Estimated by a model fitted to DFT

[ML-r2SCAN+rVV10] trigonal MgCl2(0001) covered by hexagonal MoC(10-10) (remark: this method failed a lab check: work of separation): interfacial work of separation = 0.36 J m-2
[ML-r2SCAN+rVV10] orthorhombic Nb3B4(001) covered by cubic Ba3SnO(110): interfacial work of separation = 1.42 J m-2
[ML-r2SCAN+rVV10] Pm-3m NiAl(110) on P63/mmc Ru(10-11): interfacial work of separation = 4.26 J m-2
[ML-r2SCAN+rVV10] I4/mmm Y2BiO2(101) on Pm-3m TmMg(100): interfacial work of separation = 2.22 J m-2
[ML-r2SCAN+rVV10] orthorhombic SrRuO3(010) covered by cubic LaRu2(100): interfacial work of separation = 4.11 J m-2
[ML-r2SCAN+rVV10] Fm-3m Ca(100) on Pnma SrHfO3(101) (remark: this method failed a lab check: work of separation): interfacial work of separation = 1.76 J m-2
[ML-r2SCAN+rVV10] hexagonal Y5Si3(0001) covered by tetragonal CuAl2(110): interfacial work of separation = 2.9 J m-2
[ML-r2SCAN+rVV10] rhombohedral TlErS2(0001) covered by cubic AlP(111)A: interfacial work of separation = 0.48 J m-2
[ML-r2SCAN+rVV10] cubic KCl(110) covered by hexagonal Ti5Si3(10-10) (remark: this method failed a lab check: work of separation): interfacial work of separation = 0.69 J m-2
[ML-r2SCAN+rVV10] cubic YMg(110) covered by cubic PrH2(110): interfacial work of separation = 1.68 J m-2
[ML-r2SCAN+rVV10] Cmcm TaB(010) on C2/m MgV2O6(001) (remark: this method failed a lab check: work of separation): interfacial work of separation = 3.12 J m-2
[ML-r2SCAN+rVV10] tetragonal Si3Ge(112) [diamond structure (110)] covered by cubic AlSb(110): interfacial work of separation = 1.54 J m-2
[ML-r2SCAN+rVV10] hexagonal Ru2B3(10-10) covered by cubic Cr(110): interfacial work of separation = 5.06 J m-2
[ML-r2SCAN+rVV10] Pm-3m NdCd(111) on P63mc CdBr2(0001) [4H polytype] (remark: this method failed a lab check: work of separation): interfacial work of separation = 0.94 J m-2
[ML-r2SCAN+rVV10] cubic PtAl(110) covered by hexagonal Zr2InN(0001): interfacial work of separation = 3.99 J m-2
[ML-r2SCAN+rVV10] hexagonal BaAgSb(0001) covered by hexagonal Sr(0001) (remark: this method failed a lab check: work of separation): interfacial work of separation = 0.8 J m-2